Calculated results with some random noise added

Task: estimate the approximate hybrid DFT (HSE06) result for a substitutional Li impurity at the Ga site adjacent to a substitutional C impurity at the Ga site in wurtzite gallium mononitride in P63mc, hexagonal (remark: the host may rearrange around C_Ga–Li_Ga(+2)).
Answer: transition level above valence band (+2/+1) 0.19 eV